# Machine-learning estimates for materials that may not exist

[ML-DFT-r2SCAN] Al3PtCa3 [C2/m]: minimum unscreened ħω_p over polarizations = 2.1 eV
[ML-DFT-r2SCAN] ZnIrNi4 [Pmmm]: minimum unscreened ħω_p over polarizations = 3.9 eV
[ML-DFT-r2SCAN] Al4ZnMg15 [P4/mmm]: minimum unscreened ħω_p over polarizations = 7.1 eV
[ML-DFT-r2SCAN] Ga4In2Au3 [P-1]: minimum unscreened ħω_p over polarizations = 5.2 eV
[ML-DFT-r2SCAN] Sr4Mg3Ni2 [P-6m2]: minimum unscreened ħω_p over polarizations = 2.7 eV
[ML-DFT-r2SCAN] NiPdSb2 [P-3m1]: minimum unscreened ħω_p over polarizations = 5.6 eV
[ML-DFT-r2SCAN] Ni3Co3Mn2BC [Pm]: minimum unscreened ħω_p over polarizations = 2.5 eV
[ML-DFT-r2SCAN] SrMnAgF [P4/nmm]: minimum unscreened ħω_p over polarizations = 0.8 eV
[ML-DFT-r2SCAN] GaFe2CoTe2 [Cm]: minimum unscreened ħω_p over polarizations = 1.0 eV
[ML-r2SCAN+rVV10] Hg3Bi2AsP3 [P1]: minimum unscreened ħω_p over polarizations = 1.1 eV
[ML-DFT-r2SCAN] LaAg9Mg2 [P4/mmm]: minimum unscreened ħω_p over polarizations = 4.4 eV
[ML-DFT-r2SCAN] Pt2Tl10SrBa [P4/mmm]: minimum unscreened ħω_p over polarizations = 3.3 eV